Surrogate-model predictions for real and hypothetical materials (not simulated directly)

[an ML model of a learned potential] amorphous As25Se67S8: ρ = 4.04 g/cc
[an ML model of a learned potential] amorphous silicon lanthanum scandium oxynitride (La/(Si+La+Sc) = 0.13, Sc/(Si+La+Sc) = 0.03, N/(N+O) = 0.09): ρ = 2.89 g/cc
[an ML model of a learned potential] amorphous 42.9Al2O3–32.9MgO–24.3SiO2 (mol%): ρ = 2.77 g/cc
[an ML model of a learned potential] amorphous 79.5GeO2–20.5Al2O3 (mol%): ρ = 3.22 g/cc
[an ML model of a learned potential] amorphous Al0.52Si0.33Ti0.09Ta0.06O1.077N0.462: ρ = 3.32 g/cc
[an ML model of a learned potential] amorphous Si15As9Se76: ρ = 3.65 g/cc
[an ML model of a learned potential] amorphous Mg59S41 oxynitride with 12% N: ρ = 3.12 g/cc
[an ML model of a learned potential] amorphous Si70Sc30 oxynitride with 14% N: ρ = 2.74 g/cc
[an ML model of a learned potential] amorphous 62.7Al2O3–22SiO2–6.8Y2O3–8.5TiO2 (mol%): ρ = 3.08 g/cc
[an ML model of a learned potential] amorphous Ge10Sb15Se49Te26: ρ = 4.94 g/cc
[an ML model of a learned potential] amorphous Si0.58Y0.36Sc0.06O1.151N0.426: ρ = 3.73 g/cc
[an ML model of a learned potential] amorphous Si0.65Sc0.2La0.15O1.174N0.434: ρ = 3.50 g/cc